Estimates, from a fitted model

# ML-estimated m_e* [m₀]; ML-estimated volume per atom [Å³]; ML-estimated formation energy [eV/atom]
Ba3Al4SiSe7S4 = 0.51, 27.1, -1.59